# Machine-learning estimates for known or invented materials (not simulated directly)

Calculations on the Se_Cd defect in CdBe2Se3 (space group Cmc21) with ML-hybrid DFT (HSE06) (remark: further charges may be stable) yield a donor level (1+/0) above Ev of 0.7 eV.

Calculations on TiZn2Au (space group Fm-3m) with ML-DFT (r2SCAN) yield a bulk modulus B0 of 134 GPa.

Calculations on Li on Ga's site in CaAcGa3S7 (space group P21) (in the growth that favours it most) with ML-r2SCAN with HSE06 band edges (remark: further charges may be stable) yield a formation energy for EF in the middle of the band gap of 1.0 eV.

Calculations on Ir2RhCu (space group Cmmm) with ML-DFT (r2SCAN) yield a plasma frequency ωp of 7.2 eV.

With ML-DFT (r2SCAN), we obtain for amorphous aluminum boron silicon oxide (Al0.71B0.19Si0.1O1.55) (remark: a learned potential made the glass) an εs of 7.1.

Calculations on the Ag_Zn defect in ordered Hg0.25Zn0.75Te (space group Pmn21) with an ML model of the study of a defect (r2SCAN+rVV10, against HSE06's band edges) (remark: further charges may be stable) yield a ΔHf of the defect at EF = E_VBM + Eg/2 in its most favorable growth limit of 0.0 eV.

With ML-DFT (r2SCAN), we obtain for BiCo2O6 (space group P-31m) (remark: without LO-TO splitting) an ω_max(Γ) of 638 1/cm.

Calculations on the Si_i defect in CsSi (space group P42/nmc) with ML-r2SCAN with HSE06 band edges (remark: further charges may be stable) yield a donor level (1+/0) above Ev of 0.7 eV.

With ML-DFT (r2SCAN), we obtain for a Ta2B/CdS(0001) Schottky junction an interface energy of 0.6 J/m^2.

With ML-HSEsol, we obtain for GeTa2O6 (space group Cm) a formation energy of -2.6 eV per atom.

Calculations on MnSi3Hg4Ge6Te14 (space group P-1) with ML-r2SCAN+rVV10 yield a bulk modulus B0 of 27 GPa.

Calculations on monolayer BiOCl on Hf(0001) with ML-r2SCAN+rVV10 yield an energy per unit area to separate the interface into unrelaxed slabs of 3.9 J/m^2.

Calculations on CaAlAsO (space group P63mc) with ML-hybrid DFT (HSE06) yield an estimated band-gap energy of 2.8 eV.

With ML-r2SCAN+rVV10, we obtain for the (131) surface plane of NdScTe2 (space group Cmcm) a surface energy of 0.8 J/m^2.

With ML-r2SCAN+rVV10, we obtain for C5H4ClN3O2 (space group Pnma) an effective hole mass of 5 m_0.

Calculations on amorphous Ni85Ta15 oxynitride with 50% N with ML-r2SCAN+rVV10 (remark: a learned potential made the glass) yield an energy of formation ΔEf of -0.8 eV per atom.

With ML-DFT (r2SCAN), we obtain for the (10-12) surface of Ca2Pt3Si (space group P63/mmc) a surface energy of 1.2 J/m^2.

Calculations on NaFeSiBO6 (space group P21) with ML-DFT (r2SCAN) yield an effective hole mass of 6 m_0.

Calculations on monolayer WSSe (S side down) on a Rh(110) electrode with ML-r2SCAN+rVV10 with HSE06 band edges (remark: this method failed a lab check) yield an n-type SBH of 0.8 eV.

Calculations on a-Ge0.9Ga0.1O1.95 on top of InP with ML-r2SCAN with hybrid band edges (remark: a learned potential made the glass; this method failed a lab check) yield a ΔEc (Ge0.9Ga0.1O1.95 relative to InP) of 1.4 eV.

Calculations on an AgZn/CdS(0001) Schottky junction with ML-DFT (r2SCAN) yield an interface energy of 0.3 J/m^2.

Calculations on the (0001) surface plane of Li2Zr3N4 (space group P-3m1) with ML-RPBE yield a ΔE_ads(OH) at the RPBE level of -1.1 eV.

Calculations on amorphous SiO2/HfO2 with a mixed-oxide dipole layer (75% Ga, 25% La) with ML-DFT (r2SCAN) (remark: a learned potential made the glass; this method failed a lab check; the HfO2 is largely crystalline) yield a Vth change of -0.15 V.

Calculations on Sr4Ge7CO16 (space group P1) with ML-DFT (r2SCAN) yield an electronic part of the relative permittivity at the r²SCAN level of 3.2.

Calculations on CaZnSi2As3P (space group Pc) with ML-r2SCANh (remark: without LO-TO splitting) yield an ω_max(Γ) of 466 1/cm.

With ML-r2SCAN+rVV10 with HSE06 band edges, we obtain for a hexagonal Sr(10-10) contact to cubic KCl(100) (remark: this method failed a lab check) an n-type SBH of 0.7 eV.

Calculations on a tetragonal Cs2HgO2(001)/monoclinic SrNb2O6(010) junction, coincidence cell 2 with ML-r2SCAN+rVV10 with HSE06 band edges yield a band offset VBM(Cs2HgO2) − VBM(SrNb2O6) of 2.8 eV.

Calculations on Ti2CuNiP3 (space group P-6m2) with ML-DFT (r2SCAN) yield a bulk modulus B0 of 153 GPa.

With ML-r2SCAN+rVV10, we obtain for monolayer PbI2 on a PtTe2 electrode an energy per unit area to separate the interface into unrelaxed slabs of 0.2 J/m^2.

With ML-DFT (r2SCAN), we obtain for amorphous SiO2/HfO2 with a mixed-oxide dipole layer (50% Li, 50% Y) (remark: a learned potential made the glass; this method failed a lab check; the HfO2 is largely crystalline) a Vth change of -0.67 V.

With an ML model of a learned potential, we obtain for a-AlSiLaON (21.4 at.% Al, 12.1 at.% Si, 6.9 at.% La, 45.9 at.% O and 13.7 at.% N) a mass density of 3.6 g/cm3.

Calculations on Na2MgBr4 (space group Cmmm) with ML-r2SCAN and r2SCAN+rVV10 yield a low-frequency dielectric constant of 5.8.